TaTi18Fe2Ir2Os in P4mm was studied in ML-r2SCAN, where its S-wave velocity VS equals 2.65 km s⁻¹.
Mg₂LaCuSe₄ in No. 63 was studied in ML-r2SCAN+rVV10, where its S-wave velocity VS equals 2.41 km s⁻¹.